An isolated Pd impurity in manganese metal (space group Im3̄m) was studied in ML-DFT-r2SCAN, where its solution energy referenced to the solute's elemental chemical potential equals -0.63 eV.
amorphous Ti-Se-In (30 at.% Se and 13 at.% In, balance Ti) was studied in ML-DFT-r2SCAN (remark: a learned potential made the glass), where its low-frequency dielectric constant equals 18.3.
a FeB₄/ZnO(0001) Schottky junction was studied in ML-r2SCAN with HSE06 band edges (remark: this method failed a lab check), where its Schottky barrier Φn equals -0.60 eV.
the interface between Pb(001) and LaScO₃(100) was studied in ML-r2SCAN+rVV10 (remark: this method failed a lab check), where its interfacial work of separation equals 0.55 J/m^2.
NaGeO2 (space group R3m) was studied in ML-DFT-r2SCAN, where its predicted bandgap equals 3.32 eV.
Within ML-DFT-HSE06, NbFe3Pd7S18 (space group R-3m) is found to have a predicted bandgap of 0.00 eV.
The (31̄2̄4) face of ZnTe₆O₁₂ (space group R3̄) was studied in ML-DFT-r2SCAN, where its surface energy equals 0.28 J/m^2.
amorphous Al₂O₃ covered by crystalline HfTiN₂ was studied in ML-DFT-r2SCAN (remark: a learned potential made the glass; this method failed a lab check), where its metal gate effective work function equals 3.22 eV.
Within ML-DFT-r2SCAN, the (001) surface of ZrTiFe2Tc2 (space group I4/mmm) is found to have a workfunction of 3.60 eV.
Within ML-RPBE, the (101̄3) face of ordered Sn₀.₇₅Si₀.₂₅ (space group P6̄m2) is found to have an oxygen adsorption energy calculated with the RPBE functional of -0.35 eV.
amorphous Ca82P18 oxide was studied in ML-DFT-r2SCAN (remark: a learned potential made the glass), where its low-frequency dielectric constant equals 12.2.
The (110) face of AgGe₂GaTe₄ (space group I4̄2m) was studied in an ML model of the study of adsorption in HSE06 (starting from r2SCAN's structures), where its CO adsorption energy (HSE06) equals -0.20 eV.
Within ML-DFT-r2SCAN, amorphous aluminum zirconium barium silicon oxide (Zr/(Al+Zr+Ba+Si) = 0.15, Ba/(Al+Zr+Ba+Si) = 0.08, Si/(Al+Zr+Ba+Si) = 0.08) (remark: a learned potential made the glass) is found to have a low-frequency dielectric constant of 10.3.
the amorphous DyLaO₃/GaAs interface was studied in ML-r2SCAN with hybrid band edges (remark: a learned potential made the glass; this method failed a lab check; 4f levels left out), where its electron barrier height equals 1.84 eV.
Within ML-DFT-r2SCAN, Ca₁₂Si₃O₂₀H₄ (space group C2/m) is found to have a hole effective mass mp* of 10.5 m_0.
The (010) face of CsP₂VS₄ (space group Ama2) (from the bulk band edges) was studied in ML-DFT-r2SCAN, where its ionization potential (IP) equals 4.21 eV.
Hydrogen vacancy migration in C₄H₁₀CaN₈O₆ (space group P1̄) (ion charge: 2, path: the easiest) was studied in ML-r2SCAN on a learned potential's paths, where its migration energy barrier equals 0.71 eV.
Within ML-r2SCAN+rVV10, the (100) face of ZnCs₂O₂ (space group Ibam) is found to have an ionization potential (IP) of 2.00 eV.
the interface between Ir(111) and Si₂N₂O(110) was studied in ML-r2SCAN+rVV10 (remark: this method failed a lab check), where its interfacial work of separation equals 2.00 J/m^2.
Within ML-r2SCAN+rVV10, Ga₃AgP₂Se₂ (space group P4̄m2) is found to have a Tr(κL)/3 of the isotopically pure material at 300 K (BTE, r2SCAN functional) of 2.28 W/m·K.
Within ML-DFT-HSE06, Ir₂Rb₃H₉ (space group P6₃/mmc) is found to have a predicted bandgap of 3.67 eV.
a ZrNi₃/H-terminated diamond(111) Schottky junction was studied in ML-r2SCAN with HSE06 band edges (remark: this method failed a lab check), where its Schottky barrier Φn equals 4.20 eV.
Within ML-DFT-r2SCAN, amorphous aluminum boron zinc oxide (B/(Al+B+Zn) = 0.29, Zn/(Al+B+Zn) = 0.03) (remark: a learned potential made the glass) is found to have a low-frequency dielectric constant of 7.18.
Within an ML model of the study of a defect (r2SCAN+rVV10, against HSE06's band edges), an interstitial hydrogen atom in lead sulphide (space group Cmcm) (remark: further charges may be stable) is found to have a defect formation energy at mid-gap under the most favorable growth conditions of 1.20 eV.